Estimates, from a fitted model

For each compound: ML-estimated Poisson coefficient; ML-estimated mean atomic volume [Å³]; ML-estimated Debye temperature [K]
Fm-3m Ga0.03Al0.97: 0.33, 16.78, 433
GaCo0.9Rh0.1Y: 0.27, 18.25, 324
TiZnNi2Bi2: 0.30, 18.74, 259
La0.9Nd0.1: 0.27, 36.9, 144
Fe0.6Al0.4 (Im-3m, no. 229): 0.27, 12.58, 492
LiCu3: 0.32, 12.10, 329
Si4ZrC4N: 0.23, 11.26, 757
Pr5Bi4: 0.28, 31.7, 176
AgCo(CN)4: 0.39, 18.43, 200
Fe6Cr: 0.27, 12.02, 459
Pr2SeS2 (P-3m1, no. 164): 0.29, 25.9, 266
SnB3: 0.20, 11.96, 595
TiNi2Sb2Os: 0.32, 16.73, 299
Fm-3m Ti2Si3O2N3: 0.25, 11.73, 692
Fm-3m TiHf0.602C0.258N0.1: 0.25, 16.43, 357
Sr3Al2Ti3O12: 0.25, 11.56, 610